Machine-learning estimates, not calculations

cubic RbGeI3(100) with a cubic Ge(110) overlayer by ML-estimated r2SCAN+rVV10 → ideal work of separation (W_sep) 0.51 J/m^2
Cd(0001)/Hf-terminated aluminium diboride-structured HfB2(0001) stack by ML-estimated r2SCAN+rVV10 (remark: this method has passed no lab check, and failed one on pairs that react) → separation work 3.1 J/m^2
hexagonal Hf5Si3(0001) with an orthorhombic NiGe(101) overlayer by ML-estimated r2SCAN+rVV10 → ideal work of separation (W_sep) 3.97 J/m^2
hexagonal MnTe(10-10) with a fcc Au(111) overlayer by ML-estimated r2SCAN+rVV10 (remark: this method failed a lab check: work of separation) → ideal work of separation (W_sep) 0.93 J/m^2
tetragonal RbN3(001) with a cubic SrMg(100) overlayer by ML-estimated r2SCAN+rVV10 (remark: this method failed a lab check: work of separation) → ideal work of separation (W_sep) 0.67 J/m^2
P63/mmc Ti(0001) on Ibam Ti6Ge5(010) by ML-estimated r2SCAN+rVV10 → ideal work of separation (W_sep) 4.25 J/m^2
bcc Mo(110) with a cubic Co2MnSi(110) overlayer by ML-estimated r2SCAN+rVV10 → ideal work of separation (W_sep) 4.89 J/m^2
Ca(111)/calcium hexaboride-structured LaB6(111) stack by ML-estimated r2SCAN+rVV10 (remark: this method has passed no lab check, and failed one on pairs that react) → separation work 1.63 J/m^2